Approximate values from a learned model for known or invented materials:

With ML-r2SCAN, we obtain for cubic Zn4TiV in F-43m an estimated energy gap of 0.00 eV.
With ML-r2SCAN, we obtain for monoclinic MnCrScC2 in C2/m an estimated energy gap of 0.00 eV.
Calculations on monoclinic TlPuC2O2 in C2 with ML-r2SCAN yield an estimated energy gap of 0.68 eV.
Calculations on cubic GaCu2CaS4 in Pm-3n with ML-r2SCAN yield an estimated energy gap of 0.00 eV.
Calculations on monoclinic BiSn2InK2Cs2 in Cc with ML-r2SCAN yield an estimated energy gap of 1.01 eV.
Calculations on Hf2Ta3Nb3C4 in P2/c with ML-r2SCAN yield an estimated energy gap of 0.00 eV.
With ML-r2SCAN, we obtain for tetragonal Rb15V3Ge2Te2W3S24 in P-4 an estimated energy gap of 0.85 eV.
Calculations on tetragonal Zn3Cu12Ge in P4/mmm with ML-r2SCAN yield an estimated energy gap of 0.00 eV.
Calculations on Cu4AgIn in F-43m with ML-r2SCAN yield an estimated energy gap of 0.00 eV.
With ML-r²SCAN+rVV10, we obtain for orthorhombic Cu12FeNa2Ba3S12 in Pnma an estimated energy gap of 0.33 eV.
With ML-r2SCAN, we obtain for tetragonal SnGa3Pd4Ca2 in P-4m2 an estimated energy gap of 0.00 eV.
With ML-r²SCAN+rVV10, we obtain for orthorhombic Pd3HfBr4F12 in Pbca an estimated energy gap of 0.68 eV.
With ML-rev-vdW-DF2, we obtain for Mg2TeI2 in R-3m an estimated energy gap of 1.64 eV.
With ML-r2SCAN, we obtain for orthorhombic BeNb2Sb in Amm2 an estimated energy gap of 0.00 eV.
Calculations on orthorhombic Au5Zn8Y15 in Cccm with ML-r2SCAN yield an estimated energy gap of 0.00 eV.
Calculations on orthorhombic Cu2TlF7 in Immm with ML-r²SCAN+rVV10 yield an estimated energy gap of 1.02 eV.
With ML-r2SCAN, we obtain for orthorhombic Pt3Ag6VBa14 in Pmmm an estimated energy gap of 0.00 eV.
Calculations on tetragonal BiMnCs in P4/nmm with ML-r²SCAN+rVV10 yield an estimated energy gap of 0.89 eV.
Calculations on YHfNi2Al4 in Amm2 with ML-r2SCAN yield an estimated energy gap of 0.00 eV.
Calculations on tetragonal Rh2Ga2Ti3Sr in P4_1 with ML-r2SCAN yield an estimated energy gap of 0.00 eV.
Calculations on monoclinic BiSc3PO in P2_1/m with ML-r2SCAN yield an estimated energy gap of 0.00 eV.
Calculations on VCo6Si in P4/mmm with ML-r2SCAN yield an estimated energy gap of 0.00 eV.
Calculations on RbKSiTe3 in Pnma with ML-r²SCAN+rVV10 yield an estimated energy gap of 1.36 eV.
Calculations on tetragonal MgAg2I4 in I-42m with ML-r2SCAN yield an estimated energy gap of 2.85 eV.